Learned estimates of DFT results for materials that may not exist:

At the ML-r2SCAN, quasi-harmonic to first order level, Al3MoV12 (Pmmm, no. 47) shows a r²SCAN orientation-averaged coefficient of linear thermal expansion at 300 K of 7.5 ppm/K. According to ML-r2SCAN on a learned potential's paths, migration of the oxygen interstitial in NbTi7O16 (Immm, no. 71) (path: the easiest) has an activation energy for migration of 0.63 eV. At the ML-r2SCAN+rVV10 with HSE06 band edges level, Pna2_1 MgSiN2(010) grown on I-42d CuGaS2(101) shows a valence band step from CuGaS2 to MgSiN2 of -1.43 eV. According to ML-DFT-r2SCAN, Al3Pd2Sc4 (C2/m, no. 12) has an intraband plasma frequency of 2.66 eV. According to ML-DFT-r2SCAN, In2ZnSi2Se4 (Pnnm, no. 58) (T/K = 300) has a κ_lat without phonon-isotope scattering of 1.61 W/(m·K). At the ML-DFT-r2SCAN level, Ac4B2O9 (Pna2_1, no. 33) shows an average linear thermal expansion coefficient at 300 K of 7.9 ppm/K. At the ML-r2SCAN+U level, a NiSi2O5(10-1) slab (P1, no. 1) (from the bulk band edges) shows an ionisation energy of 7.42 eV. At the ML-DFT-r2SCAN level, a LaMnO2(100) slab (I4_1/amd, no. 141) shows an ionisation energy of 2.75 eV. At the ML-r2SCAN+rVV10 level, Ni(111) on a HfN(110) (rock salt type) substrate (remark: this method failed a lab check) shows a work of separation W_sep of 3.91 J/m². According to ML-r2SCAN with HSE06 band edges, the YPb3/4H-SiC(0001) contact (remark: this method failed a lab check) has an Ec − EF at the interface of 1.38 eV. According to ML-DFT-r2SCAN, a Zn25Si4Ni12Sb17(0001) slab (P31m, no. 157) has a surface energy of 0.54 J/m². According to ML-DFT-r2SCAN, an In5La6Ge(100) slab (Cmmm, no. 65) has a workfunction of 3.25 eV.